Surrogate-model predictions

1. argutite (germania), O-site vacancy adjacent to a Nb-on-Ge substitution: ML-predicted DFT-HSE06 (remark: shallow levels aren't counted) ε(3+/1+) − Ev 2.15 eV
2. GaN (gallium(III) nitride), Si-on-N substitution adjacent to a Ge-on-Ga substitution: ML-estimated DFT-HSE06 (remark: shallow levels aren't counted) ε(2+/1+) − Ev 0.57 eV
3. α-Al2O3 (space group R-3c), Be on Al's site next to In on Al's site: surrogate DFT-HSE06 pair binding energy (Be_Al (q = +1) + In_Al (q = 0) ⇌ (Be_Al-In_Al) (q = +1), positive = bound) 0.29 eV
4. AlN (aluminum nitride), Li in an interstitial position adjacent to a Ge-on-Al substitution: ML-predicted DFT-HSE06 (remark: shallow levels aren't counted) Ec − ε(0/1-) 0.17 eV